Estimated by a model fitted to DFT

{"formula": "monoclinic hafnia", "sg": "P21/c", "case": "Nb_Hf–F_i complex", "xc": "ML-hybrid DFT (HSE06)", "remark": "shallow levels aren't counted", "transition level ε(−2/−1) measured from the VBM [eV]": 4.68}
{"formula": "monoclinic gallium(III) oxide", "case": "Y_Ga–V_Ga complex", "xc": "ML-hybrid DFT (HSE06)", "remark": "shallow levels aren't counted", "transition level ε(0/+1) measured from the VBM [eV]": 1.16}